Output of a DFT surrogate for known or invented materials

We ran ML-DFT (r2SCAN) on Cs7NiSi8 [Pa-3] and found that its universal anisotropy index is 0.16. We ran ML-DFT (r2SCAN) on Al2Zn9Y3 [Immm, #71] and found that its lowest plasmon is 14 eV.